Predictions of a model fitted to DFT for possibly hypothetical materials (not simulated directly):

With ML-DFT-r2SCAN, we obtain for TiTaRh (space group Cmcm) an interband ε2 (1.25 eV) of 39.5.
Calculations on Cu4GaRh (space group C2/m) with ML-DFT-r2SCAN yield an interband ε2 (1.25 eV) of 27.9.
With ML-DFT-r2SCAN, we obtain for Ta13Nb3AgSbPd (space group C2/m) an interband ε2 (1.25 eV) of 41.3.
Calculations on Ti9O2N4 (space group P-3c1) with ML-DFT-r2SCAN yield an interband ε2 (1.25 eV) of 25.3.
Calculations on Ta2Ru3Zn (space group Cmmm) with ML-DFT-r2SCAN yield an interband ε2 (1.25 eV) of 22.1.
Calculations on PmRhGa4 (space group Pmma) with ML-DFT-r2SCAN yield an interband ε2 (1.25 eV) of 34.1.
Calculations on Zr7Ge2Zn2 (space group P4/mmm) with ML-DFT-r2SCAN yield an interband ε2 (1.25 eV) of 27.7.
With ML-DFT-r2SCAN, we obtain for ZrMg2Al4 (space group I4/mmm) an interband ε2 (1.25 eV) of 30.9.
Calculations on ordered Al2.5In2.5Co6BO (space group P21) with ML-DFT-r2SCAN yield an interband ε2 (1.25 eV) of 25.9.
With ML-DFT-r2SCAN, we obtain for Ti2Rh5P (space group Pbam) an interband ε2 (1.25 eV) of 33.2.
With ML-DFT-r2SCAN, we obtain for La2AlP3 (space group Pmm2) an interband ε2 (1.25 eV) of 8.0.
Calculations on LaIrNbP2 (space group I-4m2) with ML-DFT-r2SCAN yield an interband ε2 (1.25 eV) of 19.3.
With ML-DFT-r2SCAN, we obtain for Zr4Pt3Ir (space group Pmm2) an interband ε2 (1.25 eV) of 27.0.
Calculations on Ho2Fe3Ni (space group P63/mmc) with ML-DFT-r2SCAN yield an interband ε2 (1.25 eV) of 34.4.
With ML-DFT-r2SCAN, we obtain for Ca4ZnSi4PdRu4Pt6 (space group P4mm) an interband ε2 (1.25 eV) of 29.3.
With ML-DFT-r2SCAN, we obtain for Tb4Sc6Co6Ge5 (space group R3m) an interband ε2 (1.25 eV) of 25.1.
With ML-DFT-r2SCAN, we obtain for CaLaCrSn (space group Pmmm) an interband ε2 (1.25 eV) of 21.9.
With ML-DFT-r2SCAN, we obtain for Ni2PdZn (space group P-31m) an interband ε2 (1.25 eV) of 29.8.
With ML-DFT-r2SCAN, we obtain for LaZn4GaPd2 (space group R-3m) an interband ε2 (1.25 eV) of 30.1.
With ML-DFT-r2SCAN, we obtain for ordered Ta1.5Nb0.5InC (space group P3m1) an interband ε2 (1.25 eV) of 22.3.
With ML-DFT-r2SCAN, we obtain for Hf2S3 (space group C2/m) an interband ε2 (1.25 eV) of 13.4.
Calculations on Ta8Nb8Ag3Ir9 (space group Cm) with ML-DFT-r2SCAN yield an interband ε2 (1.25 eV) of 39.1.
Calculations on BaAuIn2Ag (space group I4mm) with ML-DFT-r2SCAN yield an interband ε2 (1.25 eV) of 31.0.
Calculations on Mg2IrAu5 (space group I4/mmm) with ML-DFT-r2SCAN yield an interband ε2 (1.25 eV) of 34.9.